Machine-learning estimates, not calculations

* monoclinic HfO2 in P21/c, nearest-neighbour pair of an extra Na atom between lattice sites and the Si_Hf substitutional defect: surrogate HSE06 neutral-state association energy 1.87 eV